Task: estimate the ML-r²SCAN result for the MnAu2Pt3 (0001) surface (#164).
Answer: surface energy γ 1.09 J m⁻²

Q: What does ML-r²SCAN+rVV10 give for the tetragonal CaO2(001)/hexagonal Co(0001) interface (remark: this method failed a lab check)?
A: The work per unit area to separate the interface into two free surfaces is 3.80 J m⁻².

Task: estimate the ML-r²SCAN+rVV10 with HSE06 band edges result for Pd(001) on Ta2O5(100) (B-type pentoxide type).
Answer: n-type Schottky barrier 1.10 eV

Task: estimate the ML-r²SCAN+rVV10 result for La(111) on Mo2N(001) (anti-anatase type) (remark: this method failed a lab check).
Answer: reversible work per unit area to separate the interface into two free surfaces 2.86 J m⁻²

Task: estimate the ML-HSE06 result for the (110) surface of CaNi2(AsO4)2 (Pna21) (from the bulk band edges).
Answer: ionization potential (IP) 8.24 eV

Q: What does ML-r²SCAN+rVV10 give for amorphous Ti52Hf33Pb15 oxide (remark: a learned potential made the glass)?
A: The formation energy per atom (E_form) is -3.26 eV per atom.

Task: estimate the ML-r²SCAN result for the (110) surface of Mg2Au5GeB2 (P4/mbm).
Answer: S adsorption energy (r2SCAN) -1.18 eV

Task: estimate the ML-r²SCAN result for the a-SiO2/a-HfO2 heterostructure with a ternary oxide interlayer of 75 cation% Al and 25 cation% Po (remark: a learned potential made the glass; this method failed a lab check; the HfO2 is largely crystalline).
Answer: V_th shift -0.397 V

Task: estimate the ML-r²SCAN+rVV10 result for amorphous As-Ge-S (34 at.% Ge and 15 at.% S, balance As) (remark: a learned potential made the glass).
Answer: formation energy per atom (E_form) 0.02 eV per atom

Q: What does ML-DD-r²SCANH with spin-orbit coupling give for CuBeSn2P4 (#82)?
A: The estimated VBM–CBM gap is 0.47 eV.

Q: What does ML-r²SCAN give for Pr3Zn11 (#71)?
A: The ΔE_f is -0.36 eV per atom.

Q: What does ML-r²SCAN+U give for Y2NiHfO6 (#14)?
A: The bulk modulus B is 176 GPa.

Task: estimate the ML-r²SCAN result for the a-SiO2/a-HfO2 heterostructure with a ternary oxide interlayer of 50 cation% Ca and 50 cation% Ga (remark: a learned potential made the glass; this method failed a lab check; the HfO2 is largely crystalline).
Answer: V_th shift -0.456 V

Task: estimate the ML-HSE06 result for MnNb2SO9 (#31).
Answer: high-frequency relative permittivity 3.76

Task: estimate the ML-r²SCAN+rVV10 result for C7H7LiO4 (P21/c).
Answer: bulk modulus B 18.7 GPa

Task: estimate the ML model of a dielectric-dependent hybrid with spin–orbit coupling result for the junction between KTa0.5Sb0.5O3 and CaSnO3, (001) orientation, at the in-plane lattice constant of SrTiO3 (remark: this method failed a lab check).
Answer: conduction-band offset (CaSnO3 minus KTa0.5Sb0.5O3) -0.40 eV